Sr₄In₂Cu₈Ge₃Au₃ (P4̄m2) / ML-DFT (r2SCAN) / reflectivity at the dip: 41 %
Y₃Al₆Co₄Pd₂ (F4̄3m) / ML-DFT (r2SCAN) / reflectivity at the dip: 45 %
Sr₂ZnAu₃Sn₄ (P4̄m2) / ML-DFT (r2SCAN) / reflectivity at the dip: 47 %
Sc₂TaGa₂Ge₂Ru (P3m1) / ML-DFT (r2SCAN) / reflectivity at the dip: 46 %
Y₄ZnSe₃ (I4/mmm) / ML-DFT (r2SCAN) / reflectivity at the dip: 29 %
ScZrCu₁₀ (Pmmm) / ML-DFT (r2SCAN) / reflectivity at the dip: 50 %
TiWCsMn (F-43m) / ML-DFT (r2SCAN) / reflectivity at the dip: 46 %
NiBi2 (P-1) / ML-DFT (r2SCAN) / reflectivity at the dip: 54 %